crystal & symmetry & system & method & remark & transition level above valence band (+1/0) [eV] \\
\hline
InSb & P63mc & substitutional Sn on the In site (Sn_In) & ML-HSE06 hybrid DFT & further charges may be stable & 0.38 \\
Ca3AlP3 & Pnma & La on Ca's site & ML-HSE06 hybrid DFT & further charges may be stable & 1.53 \\
Zn2SiO4 & I-42d & H on O's site & ML-HSE06 hybrid DFT & further charges may be stable & 4.33 \\
PdSeO3 & P21/m & F on O's site & ML-HSE06 hybrid DFT & further charges may be stable & 1.24 \\
CdSiP2 & I-42d & S on P's site & ML-HSE06 hybrid DFT & further charges may be stable & 1.91 \\
Sr4ZnRe2O12 & R-3m & Sr antisite on the Re site (Sr_Re) & ML-DD-RSH-CAM & further charges may be stable & 2.15 \\
SrMoO4 & I41/a & substitutional Cl on the O site (Cl_O) & ML-HSE06 hybrid DFT & further charges may be stable & 3.42 \\
In6SnTe10 & C2 & Te vacancy (V_Te) & ML-r2SCAN with HSE06 band edges & further charges may be stable & 0.28 \\
Ba2CaTe3 & P-3m1 & substitutional Br on the Te site (Br_Te) & ML-HSE06 hybrid DFT & further charges may be stable & 2.17 \\
Sr7HfN6 & Pbcn & N vacancy & ML-r2SCAN with HSE06 band edges & further charges may be stable & 2.15 \\
ordered Ba0.5Sr0.5La2ZnSe5 & P21 & La antisite on the Ba site (La_Ba) & ML-r2SCAN with HSE06 band edges & further charges may be stable & 2.19 \\
Sc2O3 & C2/m & Mn on Sc's site & ML-r2SCAN with HSE06 band edges & further charges may be stable & 2.43 \\
BaCu2GeSe4 & P3121 & substitutional Mg on the Cu site (Mg_Cu) & ML-HSE06 hybrid DFT & further charges may be stable & 1.59 \\
Zn2Ge2AsP3 & C2 & V on Zn's site & ML-r2SCAN with HSE06 band edges & further charges may be stable & 0.78 \\
ordered Mg0.5Cd0.25Zn0.25S & I-42m & substitutional Au on the Cd site (Au_Cd) & ML-r2SCAN with HSE06 band edges & further charges may be stable & 0.64 \\
Mn3Se2S4 & P21/c & Se vacancy (V_Se) & ML-r2SCAN+rVV10 with HSE06 band edges & further charges may be stable & 0.32 \\